A fitted model's guesses for possibly hypothetical materials:

Compound  Symmetry  Method  Estimated Eg^dir [eV]
ScAsS₃  R3m, #160  ML-HSE06  1.97
Gd₃LuTl₄N₈  R-3m, #166  ML-r2SCAN+rVV10  0.57